Estimates for ideal, clean interfaces

With ML-estimated r2SCAN+rVV10, we obtain for the Co2MnSi(111)/Ca4Sb2O(001) interface (remark: this method failed a lab check: work of separation) a work of separation of 1.69 J/m². With ML-estimated r2SCAN+rVV10, we obtain for the Bi(0001)/hexagonal NbN(10-11) interface a work of separation of 1.53 J/m². Calculations on the AgScO2(11-20)/AlGaN2(010) [wurtzite (10-10)] interface with ML-estimated r2SCAN+rVV10 yield a work of separation of 2.23 J/m². Calculations on the K2Pt(111)/Ba3Nb2O8(0001) interface with ML-estimated r2SCAN+rVV10 yield a work of separation of 0.68 J/m². Calculations on the HfH2(101)/Hf3AlN(010) interface with ML-estimated r2SCAN+rVV10 yield a work of separation of 3.14 J/m². Calculations on the Si(100)/ScF3(100) interface with ML-estimated r2SCAN+rVV10 yield a work of separation of 0.96 J/m². Calculations on P63/mmc Re(0001) on R-3c GaF3(10-14) with ML-estimated r2SCAN+rVV10 (remark: this method failed a lab check: work of separation) yield a work of separation of 1.33 J/m². Calculations on the Cs2P3(001)/GeSe(100) interface with ML-estimated r2SCAN+rVV10 yield a work of separation of 0.22 J/m². With ML-estimated r2SCAN+rVV10, we obtain for Al(111)/Ti-terminated Ti2GaC(0001) (211 MAX structure) (remark: this method has passed no lab check, and failed one on pairs that react) a work of separation of 3.74 J/m². Calculations on R-3c Al2O3(01-12) on Pm-3m Sr3BiN(110) with ML-estimated r2SCAN+rVV10 yield a work of separation of 1.51 J/m². Calculations on the Na(110)/Ba2PbO4(110) interface with ML-estimated r2SCAN+rVV10 (remark: this method failed a lab check: work of separation) yield a work of separation of 1.55 J/m². With ML-estimated r2SCAN+rVV10, we obtain for Fm-3m Cu(111) on R-3m KLaS2(10-14) (remark: this method failed a lab check: work of separation) a work of separation of 0.84 J/m². With ML-estimated r2SCAN+rVV10, we obtain for the Pt(111)/GeS(100) interface (remark: this method failed a lab check: work of separation) a work of separation of 1.75 J/m². With ML-estimated r2SCAN+rVV10, we obtain for F-43m AlP(110) on Pnma Sb2S3(101) a work of separation of 0.94 J/m². Calculations on the Ho(0001)/BaCO3(001) interface with ML-estimated r2SCAN+rVV10 (remark: this method failed a lab check: work of separation) yield a work of separation of 0.99 J/m². With ML-estimated r2SCAN+rVV10, we obtain for Fd-3m YIr2(111) on Ibam SiS2(100) (remark: this method failed a lab check: work of separation) a work of separation of 1.6 J/m². Calculations on the LaCuO3(11-20)/YSi(111) interface with ML-estimated r2SCAN+rVV10 yield a work of separation of 4.7 J/m². Calculations on the Sr2PdO3(001)/GaS(0001) interface with ML-estimated r2SCAN+rVV10 yield a work of separation of 0.37 J/m². Calculations on the TiB2(10-12)/HfH2(101) interface with ML-estimated r2SCAN+rVV10 yield a work of separation of 3.22 J/m². Calculations on the TiW(110) [bcc (110)]/PtCoO2(0001) interface with ML-estimated r2SCAN+rVV10 yield a work of separation of 7.35 J/m². With ML-estimated r2SCAN+rVV10, we obtain for the Sb(01-15)/LaRh2(110) interface a work of separation of 2.43 J/m². Calculations on I4/mmm In(110) on Fm-3m NbN(100) with ML-estimated r2SCAN+rVV10 yield a work of separation of 1.12 J/m². With ML-estimated r2SCAN+rVV10, we obtain for the Zr3AlN(001)/LaH2(111) interface a work of separation of 1.67 J/m². Calculations on the TaAs2(20-1)/CdUO4(010) interface with ML-estimated r2SCAN+rVV10 (remark: this method failed a lab check: work of separation) yield a work of separation of 1.24 J/m².